the Ba0.5Sr0.5TiO3/K0.5Na0.5NbO3 interface, (001) orientation, at the in-plane lattice constant of BaTiO3 was studied in an ML model of a dielectric-dependent hybrid + SOC (remark: this method failed a lab check), where its electron barrier from the first layer into the second equals -0.44 eV.
the SrTi0.25Ge0.75O3/BiScO3 interface, (001) orientation, at the in-plane lattice constant of LaGaO3 was studied in an ML model of a dielectric-dependent hybrid + SOC (remark: this method failed a lab check), where its electron barrier from the first layer into the second equals 0.31 eV.
the KNb0.25Sb0.75O3/LaGa0.75Sc0.25O3 interface, (001) orientation, at the in-plane lattice constant of LaScO3 was studied in an ML model of a dielectric-dependent hybrid + SOC (remark: this method failed a lab check), where its electron barrier from the first layer into the second equals 3.88 eV.
Ba0.5Pb0.5Hf0.5Ti0.5O3/BaSn0.25Ti0.75O3 on LaScO3(001) was studied in an ML model of a dielectric-dependent hybrid + SOC (remark: this method failed a lab check), where its electron barrier from the first layer into the second equals -0.71 eV.
Within an ML model of a dielectric-dependent hybrid + SOC, β-Al0.5In0.25Ga1.25O3/β-Al1.5In0.25Ga0.25O3 on β-AlIn0.5Ga0.5O3(001) (remark: this method failed a lab check) is found to have an electron barrier from the first layer into the second of 0.64 eV.
the Ba0.5Pb0.5Hf0.25Sn0.75O3/SrZr0.75Sn0.25O3 interface, (001) orientation, at the in-plane lattice constant of Ca0.5Pb0.5HfO3 was studied in an ML model of a dielectric-dependent hybrid + SOC (remark: this method failed a lab check), where its electron barrier from the first layer into the second equals 1.49 eV.
K0.5Ag0.5NbO3/KTaO3 on LaAl0.25Sc0.75O3(001) was studied in an ML model of a dielectric-dependent hybrid + SOC (remark: this method failed a lab check), where its electron barrier from the first layer into the second equals 0.60 eV.
β-In0.5Ga1.5O3/β-Al1.25Ga0.75O3 on β-In0.5Ga1.5O3(−201) was studied in an ML model of a dielectric-dependent hybrid + SOC (remark: this method failed a lab check), where its electron barrier from the first layer into the second equals 0.94 eV.
the β-Ga2O3/β-(Al0.75Ga0.25)2O3 interface, (001) orientation, at the in-plane lattice constant of β-In0.25Ga1.75O3 was studied in an ML model of a dielectric-dependent hybrid + SOC (remark: this method failed a lab check), where its electron barrier from the first layer into the second equals 1.21 eV.
Within an ML model of a dielectric-dependent hybrid + SOC, the β-Lu0.25In0.25Ga1.5O3/β-AlIn0.25Ga0.75O3 interface, (010) orientation, at the in-plane lattice constant of β-Al1.25Ga0.75O3 (remark: this method failed a lab check) is found to have an electron barrier from the first layer into the second of 0.75 eV.
Within an ML model of a dielectric-dependent hybrid + SOC, KNbO3/PbHfO3 on La0.5Bi0.5Al0.25Sc0.75O3(001) (remark: this method failed a lab check) is found to have an electron barrier from the first layer into the second of 1.07 eV.
Within an ML model of a dielectric-dependent hybrid + SOC, the BaSnO3/Y0.5Bi0.5Sc0.25Lu0.75O3 interface, (001) orientation, at the in-plane lattice constant of BaHf0.75Ti0.25O3 (remark: this method failed a lab check) is found to have an electron barrier from the first layer into the second of 2.61 eV.